bilayer Li2Pd(OH)6 | ML-r2SCAN+rVV10 (remark: this method failed a lab check) | work of adhesion (Wad) 0.684 J m-2
bilayer PtNbSe4 | ML-r2SCAN+rVV10 (remark: this method failed a lab check) | work of adhesion (Wad) 0.362 J m-2
bilayer WCu2Te4 | ML-r2SCAN+rVV10 (remark: this method failed a lab check) | work of adhesion (Wad) 0.338 J m-2
bilayer ThSe2Br2 | ML-r2SCAN+rVV10 (remark: this method failed a lab check) | work of adhesion (Wad) 0.217 J m-2
bilayer AuC3NH4I | ML-r2SCAN+rVV10 (remark: this method failed a lab check) | work of adhesion (Wad) 0.241 J m-2
bilayer PtI2 | ML-r2SCAN+rVV10 (remark: this method failed a lab check) | work of adhesion (Wad) 0.313 J m-2
bilayer TaI4Cl | ML-r2SCAN+rVV10 (remark: this method failed a lab check) | work of adhesion (Wad) 0.208 J m-2
bilayer As4Te3Se3 | ML-r2SCAN+rVV10 (remark: this method failed a lab check) | work of adhesion (Wad) 0.332 J m-2
bilayer Bi2Te3 | ML-r2SCAN+rVV10 (remark: this method failed a lab check) | work of adhesion (Wad) 0.301 J m-2
bilayer In2SiAsS2 | ML-r2SCAN+rVV10 (remark: this method failed a lab check) | work of adhesion (Wad) 0.271 J m-2
bilayer CuAlP2Se6 | ML-r2SCAN+rVV10 (remark: this method failed a lab check) | work of adhesion (Wad) 0.270 J m-2
bilayer AuSe | ML-r2SCAN+rVV10 (remark: this method failed a lab check) | work of adhesion (Wad) 0.400 J m-2
bilayer Cr3S4 | ML-r2SCAN+rVV10 (remark: this method failed a lab check) | work of adhesion (Wad) 0.366 J m-2
bilayer V2NiSe4 | ML-r2SCAN+rVV10 (remark: this method failed a lab check) | work of adhesion (Wad) 0.375 J m-2
bilayer NiI2 | ML-r2SCAN+rVV10 (remark: this method failed a lab check) | work of adhesion (Wad) 0.228 J m-2
bilayer BaCNSeCl(H2O) | ML-r2SCAN+rVV10 (remark: this method failed a lab check) | work of adhesion (Wad) 0.518 J m-2
bilayer CoC2N2Te2 | ML-r2SCAN+rVV10 (remark: this method failed a lab check) | work of adhesion (Wad) 0.247 J m-2
bilayer Ni2BiTe2 | ML-r2SCAN+rVV10 (remark: this method failed a lab check) | work of adhesion (Wad) 0.443 J m-2
bilayer Cr3Te4 | ML-r2SCAN+rVV10 (remark: this method failed a lab check) | work of adhesion (Wad) 0.390 J m-2
HfNBr homobilayer (parent space group 59) | ML-r2SCAN+rVV10 (remark: this method failed a lab check) | work of adhesion (Wad) 0.254 J m-2
bilayer TaOsTe4 | ML-r2SCAN+rVV10 (remark: this method failed a lab check) | work of adhesion (Wad) 0.364 J m-2
bilayer MnSe2 | ML-r2SCAN+rVV10 (remark: this method failed a lab check) | work of adhesion (Wad) 0.316 J m-2
bilayer Ta3SI7 | ML-r2SCAN+rVV10 (remark: this method failed a lab check) | work of adhesion (Wad) 0.262 J m-2
bilayer Ta2O5 | ML-r2SCAN+rVV10 (remark: this method failed a lab check) | work of adhesion (Wad) 0.434 J m-2